Surrogate-model predictions

ML-predicted HSE06 gives the As_Hf-S_O complex in monoclinic HfO2 (remark: shallow levels aren't counted) a E(+3/+1) − E_VBM of 1.7 eV.

ML-estimated HSE06 gives the Sc monovacancy immediately neighbouring one Se atom in place of a host O atom in cubic Sc2O3 in Ia-3 an energy gain upon Se_O(+2) + v_Sc(0) → Se_O–v_Sc(+2) of 4.77 eV.

ML-predicted HSE06 gives the 1NN complex of Y on the Mg sublattice with one Ti atom in place of a host Mg atom in rock-salt MgO (remark: shallow levels aren't counted) a depth of the +2/+1 level below the CBM of 2.17 eV.

ML-predicted HSE06 gives the B-on-Hf substitution with Ta occupying one Hf site as its nearest neighbour in Hf0.5Zr0.5O2 in hafnia's polar orthorhombic form, with Hf and Zr in alternate (001) planes (remark: shallow levels aren't counted) a -4/-5 thermodynamic level (from VBM) of 5.47 eV.